Estimates for ideal, clean interfaces

## Cmcm NbB(010) on Pnnm Zr2Se(100)
ML-r²SCAN+rVV10 results
work of separation: 2.82 J m⁻²